ML estimates for possibly hypothetical materials

According to ML-r²SCAN, CuBa2Si (space group P2_1/m) has a cohesive energy of 3.4 eV per atom. At the ML-r²SCAN level, Nb2Ba3O8 (space group R-3) shows a cohesive energy of 6.4 eV per atom. At the ML-r²SCAN level, Sc2SiAsAu2 (space group Pmmm) shows a cohesive energy of 4.5 eV per atom. According to ML-r²SCAN, InFeCr (space group I4mm) has a cohesive energy of 3.3 eV per atom. At the ML-r²SCAN level, Y4BSe2S (space group I-4m2) shows a cohesive energy of 5.5 eV per atom. According to ML-r2SCAN+rVV10, SbBr (space group P6/mmm) has a cohesive energy of 2.5 eV per atom. According to ML-r²SCAN, NiRhIrGe (space group I-4m2) has a cohesive energy of 5.6 eV per atom. According to ML-r²SCAN, Cr3Y4LaBa2O2 (space group I4/mmm) has a cohesive energy of 4.4 eV per atom.